Estimated by a model fitted to DFT

Compound, Theory, Remark, Work of separation [J/m²]
Fe3Al(100) (Fm-3m)/Ca4P2O(001) (I4/mmm) stack, ML-r²SCAN+rVV10, this method failed a lab check: work of separation, 1.61
ZrMo2(111) (Fd-3m)/CaZn2P2(0001) (P-3m1) stack, ML-r²SCAN+rVV10, this method failed a lab check: work of separation, 2.98
Gd2BiO2(101) (I4/mmm)/NbRu(101) (P4/mmm) stack, ML-r²SCAN+rVV10, -, 2.35
Sr(001)/Ti5Si3(10−10) interface, ML-r²SCAN+rVV10, "this method has passed no lab check, and failed one on pairs that react", 1.74
YMg(110) (Pm-3m)/Pt3Ge(211) (I4/mcm) stack, ML-r²SCAN+rVV10, -, 4.12
TiTc(100) (Pm-3m)/Y2C(0001) (R-3m) stack, ML-r²SCAN+rVV10, -, 3.21
Sb(0001)/B-terminated ScB2(0001) interface, ML-r²SCAN+rVV10, "this method has passed no lab check, and failed one on pairs that react", 1.44
V2GaC(0001) (P63/mmc)/La3TaO7(100) (Cmcm) stack, ML-r²SCAN+rVV10, this method failed a lab check: work of separation, 0.73
Pm-3m ScAl3(110) on Pnma PdGe(111), ML-r²SCAN+rVV10, -, 2.79
CaAg(001) (Cmcm)/RuO2(100) (P42/mnm) stack, ML-r²SCAN+rVV10, -, 2.93
Pm-3m MgPd(110) on P-3m1 Ag2BaS2(0001), ML-r²SCAN+rVV10, this method failed a lab check: work of separation, 1.25
ZnSnP2(110) (I-42d)/CaMg2Bi2(0001) (P-3m1) stack, ML-r²SCAN+rVV10, -, 0.99
Pnnm NiSb2(010) on Cc Cu2SnS3(010), ML-r²SCAN+rVV10, this method failed a lab check: work of separation, 1.21
Al(110) (Fm-3m)/K2PdCl6(110) (Fm-3m) stack, ML-r²SCAN+rVV10, this method failed a lab check: work of separation, 1.4
I4/mmm Ba2ZrS4(001) on P41212 TeO2(100), ML-r²SCAN+rVV10, -, 0.68
ScSi(001) (Cmcm)/HfZrO4(001) (P21) [ferroelectric hafnia (100)] stack, ML-r²SCAN+rVV10, this method failed a lab check: work of separation, 1.47
NiTe2(0001) (P-3m1)/Nb3B4(001) (Immm) stack, ML-r²SCAN+rVV10, -, 2.61
Fm-3m Pd(110) on I4/mcm TlInSe2(100), ML-r²SCAN+rVV10, this method failed a lab check: work of separation, 1.88
Ta2C(01-11) (P-3m1)/ThTe(110) (Pm-3m) stack, ML-r²SCAN+rVV10, -, 2.24
P-3m1 Ag2F(10-10) on P-31m Ta2N(11-2-1), ML-r²SCAN+rVV10, -, 2.59
SrMg(111) (Pm-3m)/ZrNi3(0001) (P63/mmc) stack, ML-r²SCAN+rVV10, -, 2.42
R-3c Al2O3(0001) on Fddd RuAl2(001), ML-r²SCAN+rVV10, -, 1.65
Cmcm SrSn(111) on Pm-3m BaNbO3(100), ML-r²SCAN+rVV10, -, 1.27
P4/nmm CuMnAs(100) on Pbam Ru5Si3(100), ML-r²SCAN+rVV10, -, 3.29
Ru5Si3(010) (Pbam)/TiN(100) (Fm-3m) stack, ML-r²SCAN+rVV10, -, 2.26
I-42d CuBS2(101) on Pnma SrCaSn(100), ML-r²SCAN+rVV10, -, 1.45
Ti2C(100) (Fd-3m)/NbO(100) (Pm-3m) stack, ML-r²SCAN+rVV10, -, 5.2
MoB2(10-14) (R-3m)/YGa2(10-11) (P6/mmm) stack, ML-r²SCAN+rVV10, -, 2.8
F-43m BeS(111)B on P63mc InN(0001)A, ML-r²SCAN+rVV10, -, 3.35
Pd(100) (Fm-3m)/Li(100) (Im-3m) stack, ML-r²SCAN+rVV10, -, 3.3
Ba2ZnAs2(010) (Ibam)/Ga2O3(100) (C2/m) stack, ML-r²SCAN+rVV10, -, 0.7
CdP2(100) (Pna21)/LaCrO3(001) (Pnma) stack, ML-r²SCAN+rVV10, -, 1.09